# ML estimates for possibly hypothetical materials

The (10$\bar{1}$2) face of zinc telluride (P6$_{4}$22, no. 181) (from the bulk band edges) was studied in ML-r²SCAN+rVV10, where its ionization energy equals 5.30 eV. Within ML-r²SCAN+rVV10, Fd$\bar{3}$m Ge (110) on a Cmm2 V$_{2}$MoO$_{8}$ (010) substrate (remark: this method failed a lab check) is found to have a work of separation of 1.66 J m⁻². Within an ML model of a dielectric-dependent hybrid + SOC, the β-Al$_{1.5}$In$_{0.25}$Ga$_{0.25}$O$_{3}$–β-AlIn$_{0.25}$Ga$_{0.75}$O$_{3}$ heterointerface, strained to β-Ga$_{2}$O$_{3}$ (001) (remark: this method failed a lab check) is found to have a valence band offset of β-Al$_{1.5}$In$_{0.25}$Ga$_{0.25}$O$_{3}$ with respect to β-AlIn$_{0.25}$Ga$_{0.75}$O$_{3}$ of -0.15 eV. Hf$_{3}$Rh$_{5}$ on an α-Ga$_{2}$O$_{3}$ (0001) substrate was studied in ML-r²SCAN with HSE06 band edges (remark: this method failed a lab check), where its n-SBH equals 0.39 eV. Within ML-r²SCAN+rVV10, glassy 56.2SnO$_{2}$·15.6Ga$_{2}$O$_{3}$·18.7ZnO·9.4In$_{2}$O$_{3}$ (remark: a learned potential made the glass) is found to have a formation energy of -1.79 eV per atom. Within ML-r²SCAN+rVV10, the (211) face of Sc$_{2}$PbSe$_{4}$ (I$\bar{4}$2d, no. 122) is found to have an E$_{surf}$ of 0.59 J m⁻². Within ML-r²SCAN+rVV10, C$_{6}$H$_{17}$Br$_{2}$N$_{3}$O$_{5}$Pt (P$\bar{1}$, no. 2) is found to have a CBM effective mass of 5.1 m_e. Interstitial Te in BaLa5TiTe3O11 (R3m) was studied in an ML model of the study of a defect (r²SCAN, against HSE06's band edges) (remark: further charges may be stable), where its mid-gap defect formation energy in the most favourable chemical-potential limit equals 2.24 eV. SnAu$_{2}$Sb (R$\bar{3}$m, no. 166) was studied in ML-r2SCAN, where its modulus of elasticity in shear equals 19.9 GPa. Within ML-RPBE, the (001) face of Mg$_{12}$Ni$_{34}$As$_{11}$ (P4/mmm, no. 123) is found to have a COOH adsorption energy (RPBE) of -0.59 eV. Interstitial C in Ag2CdGeTe3Se (Cm) was studied in an ML model of the study of a defect (r²SCAN+rVV10, against HSE06's band edges) (remark: further charges may be stable), where its mid-gap defect formation energy in the most favourable chemical-potential limit equals 3.98 eV. Within ML-r²SCAN+rVV10, glassy 52.7Ta$_{2}$O$_{5}$·47.3SrO (remark: a learned potential made the glass) is found to have a Young's modulus of elasticity of 74 GPa. the Al$_{0.8125}$Ga$_{0.1875}$As–AlAs heterointerface, strained to In$_{0.25}$Ga$_{0.75}$As (001) was studied in ML-HSE06 + SOC (remark: this method failed a lab check), where its valence band offset of Al$_{0.8125}$Ga$_{0.1875}$As with respect to AlAs equals 0.11 eV. ScVP$_{2}$O$_{8}$ (C2/m, no. 12) (at 300 K) was studied in ML-r²SCAN+U, where its phonon thermal conductivity of the isotopically pure crystal equals 12.5 W/mK. Within ML-r2SCAN, the (111) surface of YSbO3 (P213) is found to have an E$_{surf}$ of 0.67 J m⁻². Within ML-HSE06, LaSF (P4/nmm) is found to have a predicted band gap E$_{g}$ of 2.41 eV. Within ML-r²SCAN with HSE06's shift, glassy Te$_{88}$S$_{12}$ (remark: a learned potential made the glass; this method failed a lab check) is found to have a predicted Tauc optical gap of 0.49 eV. Within an ML model of the study of adsorption in HSE06+D4 (starting from r²SCAN's structures), the (10-10) surface of Nb3O4 (P63/m) is found to have a HSE06+D4 adsorption energy of hydrogen of -1.37 eV. Within ML-HSE06, amorphous Se89Sc11 oxynitride with 12% N (remark: a learned potential made the glass) is found to have a predicted E$_{g}$ including tail states of 3.79 eV. triclinic H6 Ir1 K1 Rb2 (No. 2) was studied in ML-r2SCAN, where its effective mass of a hole (m*$_{h}$) equals 41 m_e. glassy Ga$_{13}$Si$_{14}$As$_{12}$Te$_{44}$S$_{17}$ was studied in ML-r²SCAN+D3 (remark: a learned potential made the glass), where its predicted electronic gap not counting tail states equals 1.31 eV. Y$_{3}$LaSe$_{6}$ (P2$_{1}$/m, no. 11) was studied in ML-r²SCAN+rVV10 (remark: without LO-TO splitting), where its highest optical phonon frequency at Γ equals 235 cm⁻¹. The Be$_{B}$ defect in boron monophosphide (F$\bar{4}$3m, no. 216) was studied in an ML model of the study of a defect (r²SCAN, against HSE06's band edges) (remark: further charges may be stable), where its mid-gap defect formation energy in the most favourable chemical-potential limit equals 0.77 eV. The (101) face of Ir$_{5}$Co$_{3}$ (P4/mmm, no. 123) was studied in an ML model of the study of adsorption in HSE06 (starting from r²SCAN's structures), where its E$_{ads}$ of OH (HSE06) equals -0.02 eV.